Properties predicted by machine learning for materials that may not exist

With ML-r2SCAN meta-GGA, we obtain for La on an InAlP2(110) substrate an interface energy of -3.16 J/m².
Calculations on Mg on an AlSb(110) substrate with ML-r2SCAN meta-GGA yield an interface energy of 0.17 J/m².
With ML-r2SCAN meta-GGA, we obtain for TaN on AlSb(001) an interface energy of -0.82 J/m².
Calculations on PdSn4 on a c-BN(110) substrate with ML-r2SCAN meta-GGA yield an interface energy of 3.46 J/m².
With ML-r2SCAN meta-GGA, we obtain for ScIn3 on a Ge(110) substrate an interface energy of 0.47 J/m².
With ML-r2SCAN meta-GGA, we obtain for RuO2 on H-terminated diamond(111) an interface energy of 0.22 J/m².
Calculations on ZrPd3 on SiGe(001) with ML-r2SCAN meta-GGA yield an interface energy of 0.79 J/m².
Calculations on NiSb2 on AlP(110) with ML-r2SCAN meta-GGA yield an interface energy of 1.02 J/m².
With ML-r2SCAN meta-GGA, we obtain for LaB6 on an InGaP2(001) substrate an interface energy of 0.77 J/m².
With ML-r2SCAN meta-GGA, we obtain for NiSi2 on an InAs(110) substrate an interface energy of 1.02 J/m².
With ML-r2SCAN meta-GGA, we obtain for ScIr2 on an InAlAs2(110) substrate an interface energy of 0.44 J/m².
Calculations on Ti3Ir on a Ge(001) substrate with ML-r2SCAN meta-GGA yield an interface energy of 0.20 J/m².
Calculations on Hf5Sn3 on Si(001), with segregated W with ML-r2SCAN meta-GGA yield an interface energy of 0.44 J/m².
Calculations on Ni2In on an InGaP2(110) substrate with ML-r2SCAN meta-GGA yield an interface energy of 0.09 J/m².
With ML-r2SCAN meta-GGA, we obtain for Ba on BP(110) an interface energy of -0.49 J/m².
Calculations on PtIn2 on GaN(10-10) with ML-r2SCAN meta-GGA yield an interface energy of 1.82 J/m².
With ML-r2SCAN meta-GGA, we obtain for Nb3Pt on AlGaSb2(110) an interface energy of 0.74 J/m².
Calculations on TaIr3 on a Ga2AsSb(001) substrate with ML-r2SCAN meta-GGA yield an interface energy of 1.23 J/m².
Calculations on Lu5Si3 on a Si(110) substrate, with interfacial Cl with ML-r2SCAN meta-GGA yield an interface energy of 0.08 J/m².
Calculations on CuAl2 on Si(110), with segregated Sb with ML-r2SCAN meta-GGA yield an interface energy of 1.07 J/m².
Calculations on Sc on a ZnTe(001) substrate with ML-r2SCAN meta-GGA yield an interface energy of -1.29 J/m².
Calculations on YCu5 on ZnS(001) with ML-r2SCAN meta-GGA yield an interface energy of -0.43 J/m².
Calculations on VPt2 on AlSb(001) with ML-r2SCAN meta-GGA yield an interface energy of -0.11 J/m².
Calculations on Pd5B2 on AlGaSb2(001) with ML-r2SCAN meta-GGA yield an interface energy of 0.02 J/m².
With ML-r2SCAN meta-GGA, we obtain for SrSi on a ZnS(001) substrate an interface energy of -1.46 J/m².
With ML-r2SCAN meta-GGA, we obtain for TaPd3 on GaN(000-1) an interface energy of 1.52 J/m².
Calculations on VB2 on InGaP2(110) with ML-r2SCAN meta-GGA yield an interface energy of 1.53 J/m².
Calculations on LaPb3 on a H-terminated diamond(110) substrate with ML-r2SCAN meta-GGA yield an interface energy of -0.43 J/m².
Calculations on Ru on a F-terminated diamond(111) substrate with ML-r2SCAN meta-GGA yield an interface energy of -2.40 J/m².
With ML-r2SCAN meta-GGA, we obtain for Nb3Sn on a GaAs(001) substrate an interface energy of 0.53 J/m².
With ML-r2SCAN meta-GGA, we obtain for TiCu on a GaN(10-10) substrate an interface energy of -0.55 J/m².
Calculations on LaZn on Si(001), with segregated Hf with ML-r2SCAN meta-GGA yield an interface energy of -0.43 J/m².